## amorphous aluminum silicon yttrium oxide (Al₀.₅₉Si₀.₃₅Y₀.₀₆O₁.₆₇₅)
an ML model of a learned potential results
specific mass: 2.79 g/cm³

## indium phosphide (110) [F4̄3m]/thulium nitride (100) [Fm3̄m] interface
ML-r2SCAN+rVV10 with HSE06 band edges results
remark: 4f levels left out
VBO (film − the substrate): -0.15 eV

## a-InAlON (36.3 at.% In, 7.4 at.% Al, 37.7 at.% O and 18.6 at.% N)
ML-r2SCAN+rVV10 results
remark: a learned potential made the glass
E: 113 GPa

## orthorhombic Ti₃TaC₃ (Cmcm)
ML-r2SCAN results
bulk modulus B_0: 227 GPa

## amorphous gallium indium zinc tin oxide (Ga₀.₇₅In₀.₁₁Zn₀.₀₉Sn₀.₀₅O₁.₄₈)
ML-r2SCAN+rVV10 results
remark: a learned potential made the glass
E: 116 GPa

## In₀.₈₁₂₅Al₀.₁₂₅Ga₀.₀₆₂₅As/gallium antimonide, pseudomorphic on InP(001)
ML-HSE06+SOC results
remark: this method failed a lab check
CBO (second layer − the first layer): 0.87 eV

## a-SiO₂/a-HfO₂ (oxide layer: 75% Nd + 25% Al)
ML-r2SCAN results
remark: a learned potential made the glass; this method failed a lab check; the HfO2 is largely crystalline
ΔV_th: -0.455 V

## a-P-Ge-Ga (35 at.% Ge and 21 at.% Ga, balance P)
ML-r2SCAN+rVV10 results
remark: a learned potential made the glass
gravimetric density: 4.38 g/cm³

## Sc4SiCSb (Cmcm)
ML-r2SCAN results
plasma frequency ω_p: 2.28 eV

## a-S-Sb-Pb (43 at.% Sb and 10 at.% Pb, balance S)
ML-r2SCAN+rVV10 results
remark: a learned potential made the glass
gravimetric density: 4.89 g/cm³

## trigonal MoWO₆ (P3̄m1)
ML-r2SCAN+rVV10 results
predicted energy gap: 1.64 eV

## Zr₅V₂Te₄ homobilayer
ML-r2SCAN+rVV10 results
remark: this method failed a lab check
energy per unit area required to separate the layers: 0.420 J/m²

## (201̄)-oriented monoclinic Ti₅O₂ surface (C2/c)
ML-r2SCAN results
E_vac − E_F: 3.63 eV

## a-B-Ta-Si (19 at.% Ta and 5 at.% Si, balance B, mass density 2.803 g cm⁻³)
ML-r2SCAN+rVV10 results
remark: a learned potential made the glass
E: 391 GPa

## CaMgRe4Ge5 (P-1)
ML-r2SCAN, from the Fermi surface results
mean plasma energy ħω_p: 1.54 eV

## orthorhombic YFe₄Si (Cmmm)
ML-r2SCAN results
plasma frequency ω_p: 3.56 eV

## (101̄1)-oriented trigonal Ho₂NiHfRe₆Os₂ surface (P3m1)
ML-r2SCAN results
E_surf: 2.74 J/m²

## rhombohedral Sm₂Rh₃Ge (R3̄m)
ML-r2SCAN results
plasma frequency ω_p: 4.40 eV

## copper monotelluride (001) [Pmmn]/tin niobate (100) [C2/c] interface
ML-r2SCAN+rVV10 results
remark: this method failed a lab check
work per unit area to separate the interface into two free surfaces: 0.24 J/m²

## monoclinic CaHf₅N₆ (C2/m)
ML-HSE06 results
predicted energy gap: 0.00 eV

## niobium nitride (100) [Fm3̄m]/tetracalcium trialuminate (100) [I4̄3m] interface
ML-r2SCAN+rVV10 results
remark: this method failed a lab check
work per unit area to separate the interface into two free surfaces: 0.94 J/m²

## (131)-oriented orthorhombic Rb₂LiCaBr₅ surface (Cmc2₁)
ML-r2SCAN+rVV10 results
ionization potential (IP): 6.33 eV

## (0001)-oriented rhombohedral GaTi₄Co₅ surface (R3̄m)
ML-PBEsol results
E_vac − E_F: 4.64 eV

## cubic In₂O₃ (Ia3̄), Cr at the In position
an ML model of the study of a defect (r2SCAN, against HSE06's band edges, with one trapped carrier's self-interaction removed) results
remark: further charges may be stable
defect formation energy (DFE) with E_F at the center of the band gap, under defect-favoring growth conditions: -0.35 eV